Please note that all values here are machine-learned estimates of the indicated method's results, not actual calculations or measurements. Some random noise has been added.

As for substitutional indium at the plane of contact between ScB<sub>2</sub> and Si(100) (remark: an idealized interface), the minimum segregation energy (interface minus semiconductor interior, at the most favourable site) with estimated r²SCAN comes out at -1.35 eV.
The estimated r²SCAN functional places the bulk-to-interface transfer energy (dopant energy at the best interface site minus that in the semiconductor) for the Yb<sub>3</sub>Ge<sub>5</sub>/Si(111) interface with the Ge_Si substitutional defect (remark: an idealized interface) at -0.41 eV.
According to estimated r²SCAN, the bulk-to-interface segregation energy for one gallium atom in place of a host Si atom at the interface between Pt<sub>2</sub>Sn<sub>3</sub> (relaxed from COD 1522860) and Si(100) (remark: an idealized interface) equals about -1.1 eV.
We consider interstitial manganese at the buried interface of Fe<sub>3</sub>Si-covered SiGe(110) (remark: an idealized interface), for which the estimated r²SCAN segregation energy (final minus initial energy as the dopant leaves the semiconductor interior for the best interface site) is -3.07 eV.
The table lists the estimated r²SCAN segregation energy per dopant atom for bismuth on the Si sublattice at the boundary between SiGe(100) and a film of W (remark: an idealized interface) as -0.6 eV.
With the estimated r²SCAN functional, the bulk-to-interface transfer energy (dopant energy at the best interface site minus that in the semiconductor) for one vanadium atom in an interstitial position at the junction of EuSi<sub>2</sub> and Si(100) (remark: an idealized interface) works out to -2.9 eV.
Estimated r²SCAN puts the interfacial segregation energy (energy at the preferred interface site, taking the semiconductor interior as zero) for substitutional sulfur at the interface between Pd<sub>3</sub>Sn (relaxed from COD 9004160) and SiGe(110) (remark: an idealized interface) at -2.2 eV.
Q: What is the estimated r²SCAN segregation energy (negative when the best interface site is more stable than a site inside the semiconductor) for one cobalt atom in an interstitial position where CuTe meets Si(110) (remark: an idealized interface)? A: -1.74 eV.
Estimated r²SCAN puts the best-site segregation energy for selenium at a site normally held by Ge at the Al/Ge(100) interface (remark: an idealized interface) at -2.44 eV.
The table lists the estimated r²SCAN segregation energy per dopant atom for magnesium substituting for Si at the interface of GdSi<sub>2</sub> (ThSi2 type) on Si(100) (remark: an idealized interface) as -2.6 eV.
For hydrogen at an interstitial site sitting between the Er<sub>3</sub>Si<sub>5</sub> film and the Si(110) surface (remark: an idealized interface), the estimated r²SCAN segregation energy (minimum dopant energy over interface sites minus its energy within the semiconductor) is about -1.59 eV.
Result for one chlorine atom in an interstitial position at the WSi<sub>2</sub>/Ge(110) interface (remark: an idealized interface), estimated r²SCAN level, energy of segregation (dopant at the optimal interface site minus dopant in the semiconductor): -2.48 eV.
Q: What is the estimated r²SCAN solute segregation energy (energy with the dopant at its preferred interface site less that with it in the semiconductor) for interstitial manganese at the a-Hf<sub>0.6</sub>Mg<sub>0.4</sub>O<sub>1.6</sub>/Si(100) interface (remark: an idealized interface; a learned potential made the glass)? A: -0.1 eV.
The estimated r²SCAN data give the best-site segregation energy (interface minus semiconductor interior) for interstitial fluorine at the plane of contact between PdCu<sub>3</sub> and Si(111) (remark: an idealized interface) as -0.7 eV.
We report the estimated r²SCAN segregation energy (final minus initial energy as the dopant leaves the semiconductor interior for the best interface site) for LaGa<sub>2</sub> on Ge(100) with the aluminum-on-Ge substitution at the interface (remark: an idealized interface) as -0.7 eV.
